| compound | space group | case | functional | ΔE_f [eV] |
|---|---|---|---|---|
| monoclinic RhNaP2O7 | No. 4 | V_Na×, under sodium-rich conditions | ML-r²SCAN | 4.1 |
| cubic HgCa2Ge | No. 225 | V_Ge×, under germanium-rich conditions | ML-r²SCAN | 1.7 |
| Sr2Bi2CuO6 | Cccm | neutral O vacancy, O-rich | ML-r²SCAN | 2.6 |
| tetragonal CuAcSe2 | No. 119 | V_Ac×, under actinium-rich conditions | ML-r²SCAN+rVV10 | 6.9 |
| orthorhombic RuTiSr2Se3O3 | No. 62 | V_O×, under oxygen-rich conditions | ML-r²SCAN | 4.6 |
| CaBiS | Pbcm | neutral S vacancy, S-rich | ML-r²SCAN+rVV10 | 3.5 |
| orthorhombic Nb2GeB3 | No. 63 | V_Nb×, under niobium-rich conditions | ML-r²SCAN | 2.7 |
| ScCo2B2 | I4/mmm | neutral Co vacancy, Co-rich | ML-r²SCAN | 2.5 |
| rhombohedral Pd3Ni3Se8 | No. 166 | V_Se×, under selenium-rich conditions | ML-r²SCAN+rVV10 | 1.6 |
| tetragonal CrSrC | No. 129 | V_Sr×, under strontium-rich conditions | ML-r²SCAN+rVV10 | 2.1 |
| cubic Pd2Ni3Fe3N | No. 221 | V_Pd×, under palladium-rich conditions | ML-r²SCAN | 1.5 |
| hexagonal Ag5Sr | No. 191 | V_Sr×, under strontium-rich conditions | ML-r²SCAN | 2.5 |
| Sb3SePt3 | P21/m | neutral Sb vacancy, Sb-rich | ML-r²SCAN+rVV10 | 1.4 |
| monoclinic SnZnLi2O4 | No. 7 | V_O×, under oxygen-rich conditions | ML-r²SCAN | 3.5 |
| BaB6O10 | P21/c | neutral B vacancy, B-rich | ML-r²SCAN | 9.3 |
| orthorhombic Cu2AgPS4 | No. 31 | V_S×, under sulfur-rich conditions | ML-r²SCAN | 1.6 |
| triclinic Ag2Ni(H2P2O7)2·2H2O | No. 2 | V_P×, under phosphorus-rich conditions | ML-r²SCAN | 9.4 |
| AlZn4GaO8 | Imm2 | neutral O vacancy, O-rich | ML-r²SCAN+U | 0.7 |
| orthorhombic AuAgBaS2 | No. 67 | V_S×, under sulfur-rich conditions | ML-r²SCAN | 2.0 |
| orthorhombic Ti3LaN4 | No. 65 | V_Ti×, under titanium-rich conditions | ML-r²SCAN | 2.5 |
| cubic Ni3Be3C | No. 227 | V_C×, under carbon-rich conditions | ML-r²SCAN | -0.1 |
| Sr24Lu7N23 | P4mm | neutral N vacancy, N-rich | ML-r²SCAN | 0.8 |
| monoclinic ordered AgGaSe0.5Te1.5 | No. 5 | V_Se×, under selenium-rich conditions | ML-r²SCAN | 2.4 |
| triclinic Cu4As2Te5 | No. 2 | V_Te×, under tellurium-rich conditions | ML-r²SCAN+rVV10 | 1.1 |